Machine-learning estimates (not simulated directly):

As7Ba4Rb4Th (C2), absolute temperature 300 K | ML-r2SCAN+rVV10 | isotopically pure lattice thermal conductivity: 0.74 W m⁻¹ K⁻¹
Ag2GeSeO2 (Cmc21), (100) surface, from the bulk band edges | ML-r²SCAN | ionization energy: 5.61 eV